Estimates, from a fitted model

For each compound: ML-estimated volume per atom V₀ [Å³]; ML-estimated volume modulus [GPa]; ML-estimated highest optical phonon frequency [THz]; ML-estimated shear modulus [gigapascals]
Y₂NiSe₄ = 22.9, 63, 7.43, 29.4
Pr₂Ta₂O₇Br₂ (C2/m) = 15.67, 97, 23.5, 49.0
Ba3Li2Yb5Bi9O25 = 15.34, 74, 21.1, 39.6
VAg₅CrO₇ = 13.61, 91, 24.1, 23.5
In2As2O7 (P21/c) = 14.28, 71, 27.7, 28.8
C₁₀H₁₆CaN₂O₄Ti₄ = 9.86, 26.0, 83.5, 16.1
Sr₂V₁₂B₉C₁₀ = 9.92, 206, 28.4, 153
SrPr₂Dy₂Br₂O₆ = 17.96, 78, 18.0, 42.0